Machine-learning estimates, not calculations

formula & space group & system & functional & remark & result \\
\hline
monoclinic hafnium oxide & P21/c, #14 & pair made of Br replacing O and Al replacing Hf (Br_O–Al_Hf) & ML-hybrid DFT (HSE06) & shallow levels aren't counted & (0/-2) thermodynamic transition level below the conduction band edge 0.15 eV \\
diamond-cubic Ge & Fd-3m & N on Ge's site next to interstitial Co & surrogate hybrid DFT (HSE06) & - & complex binding energy (Fermi energy at the conduction band edge, energy cost of separating the pair) 1.14 eV \\
InP (indium phosphide) & - & pair made of Mn in an interstitial position and O replacing P (Mn_i–O_P) & ML-estimated hybrid DFT (HSE06) & - & complex binding energy (neutral pair from neutral constituents, energy cost of separating the pair) 0.75 eV \\
Al2O3 (alumina) & R-3c, #167 & Si–vacancy pair moving on the O sublattice, corundum, 2- charge state & ML-estimated DFT (r2SCAN) & - & migration barrier 4.96 eV \\
BN & F-43m & Sr on B's site next to interstitial C & estimated hybrid DFT (HSE06) & shallow levels aren't counted & (+1/0) thermodynamic transition level above the valence band edge 2.09 eV \\
rutile tin dioxide & - & pair made of Sr replacing Sn and Hf replacing Sn (Sr_Sn–Hf_Sn) & ML-predicted hybrid DFT (HSE06) & - & complex binding energy ((Hf_Sn–Sr_Sn) (q = -1) formed from Hf_Sn (q = 0) + Sr_Sn (q = -1), energy cost of separating the pair) 0.47 eV \\
HfZrO4 (HZO) & Pc, #7 & pair made of Sb replacing Hf and Ge replacing Hf (Sb_Hf–Ge_Hf), ordered arrangement of the alloy atoms & estimated hybrid DFT (HSE06) & shallow levels aren't counted & (+2/+1) thermodynamic transition level below the conduction band edge 5.13 eV \\
SrTiO3 (strontium titanate) & I4/mcm, #140 & P–vacancy pair moving on the O sublattice, tetragonal, 1- charge state & ML-estimated DFT (r2SCAN) & - & migration barrier 2.27 eV \\
wurtzite GaN & P63mc & I on N's site next to interstitial Be & ML-estimated hybrid DFT (HSE06) & shallow levels aren't counted & (+2/0) thermodynamic transition level above the valence band edge 3.07 eV \\
monoclinic zirconia & - & pair made of Ta replacing Zr and S replacing O (Ta_Zr–S_O) & ML-estimated hybrid DFT (HSE06) & - & complex binding energy (neutral pair from neutral constituents, energy cost of separating the pair) 0.28 eV \\
InGaZnO4 (IGZO) & P2/m, #10 & pair made of Co in an interstitial position and Cd replacing Zn (Co_i–Cd_Zn), ordered arrangement of the alloy atoms & estimated hybrid DFT (HSE06) & - & complex binding energy (neutral pair from neutral constituents, energy cost of separating the pair) 0.15 eV \\
diamond cubic Si & Fd-3m & Co on Si's site next to interstitial K & ML-predicted hybrid DFT (HSE06) & shallow levels aren't counted & (+1/0) thermodynamic transition level above the valence band edge 0.41 eV \\
4H-SiC & P63mc & Sc on Si's site next to interstitial O & ML-hybrid DFT (HSE06) & - & complex binding energy ((Sc_Si–O_i) (q = 0) formed from Sc_Si (q = 0) + O_i (q = 0), energy cost of separating the pair) 1.33 eV \\
SiO2 & P3221 & S migration by the interstitial mechanism, α-quartz, charge +2 & ML-predicted DFT (r2SCAN) & - & migration barrier 0.94 eV \\
bixbyite indium oxide & Ia-3, #206 & pair made of W replacing In and Li replacing In (W_In–Li_In) & ML-hybrid DFT (HSE06) & shallow levels aren't counted & (+2/+1) thermodynamic transition level below the conduction band edge 2.24 eV \\
rutile germanium dioxide & P42/mnm, #136 & pair made of Zr replacing Ge and Se replacing O (Zr_Ge–Se_O) & surrogate hybrid DFT (HSE06) & - & complex binding energy (neutral pair from neutral constituents, energy cost of separating the pair) -0.18 eV \\